Machine-learning estimates, not calculations

W in interstitial configuration [+1] in CdTe (zinc-blende) was studied in ML-r2SCAN, where its migration enthalpy equals 0.91 eV.
Within ML-predicted HSE06, the nearest-neighbour pair of Ag on the Si sublattice and Sr at a site normally held by Si in β-Si3N4 in P63/m is found to have a reaction energy gain for Ag_Si(0) + Sr_Si(+1) → Ag_Si–Sr_Si(+1) of 1.46 eV.
Within ML-predicted r2SCAN, the interstitial Mn atom with charge +3 in SiGe (ordered zinc-blende) is found to have a hopping barrier for long-range diffusion of 0.87 eV.
Within surrogate HSE06, Sc on Si's site next to interstitial Li in 4H-SiC (remark: shallow levels aren't counted) is found to have a ε(+1/0) above the valence band maximum of 0.12 eV.
Within ML-HSE06, a complex of substitutional Zr on the Ga site and P substituting for O at nearest-neighbour separation in beta-Ga2O3 in C2/m is found to have a binding energy (positive if they attract) (P_O(+1) + Zr_Ga(+1) → P_O–Zr_Ga(+2)) of -0.63 eV.
A complex of a Na_Ga substitution and Na substituting for Ga in InGaZnO4 in P2/m (an ordered alloy) was studied in ML-predicted HSE06 (remark: shallow levels aren't counted), where its ε(0/-1) above the valence band maximum equals 1.2 eV.
A complex of a La_Al substitution and Li on the Al site in w-AlN was studied in estimated HSE06 (remark: shallow levels aren't counted), where its depth of the +1/0 level below the CBM equals 4.52 eV.
Within ML-estimated HSE06, F in place of one O atom paired with a P_O substitution in cubic Y2O3 in Ia-3 is found to have a fixed-charge binding energy (q = 0) of 0.6 eV.
Within surrogate HSE06, Cu migration by the interstitial mechanism in ZnO in P63mc (wurtzite, charge +2) is found to have a migration barrier of 0.55 eV.
Within ML-predicted HSE06, vacancy-assisted Li on Ga sites (with V_Ga) [-5] in GaP in F-43m (zinc-blende) is found to have a rate-limiting migration barrier of 1.84 eV.
Within ML-HSE06, a nearest-neighbor pair of a hydrogen atom at an interstitial site and rhenium at a zirconium site in monoclinic ZrO2 (remark: shallow levels aren't counted) is found to have a +4/+3 transition level relative to the CBM (downward) of 3.13 eV.
A nearest-neighbor pair of a potassium interstitial and a lanthanum atom occupying an aluminum site in α-Al2O3 was studied in surrogate HSE06, where its binding energy associated with La_Al(+2) + K_i(+1) → La_Al–K_i(+3) equals -0.23 eV.
Within ML-r2SCAN, W migration by the interstitial mechanism in ZnSe in F-43m (zinc-blende, charge +4) is found to have a migration barrier of 1.37 eV.
Within estimated HSE06, a nearest-neighbor pair of a vacancy on the Ga site and substitutional Se on the As sublattice in zinc-blende GaAs in F-43m (remark: shallow levels aren't counted) is found to have a ε(-1/-2) above the valence band maximum of 0.45 eV.
Interstitial Hf atoms carrying total charge +4 in YOF (rhombohedral) was studied in ML-predicted r2SCAN, where its activation energy for migration equals 2.51 eV.
Within estimated HSE06, a vacant Ga site paired with a Li interstitial in hexagonal GaN is found to have a binding energy with pair and constituents neutral of 3.62 eV.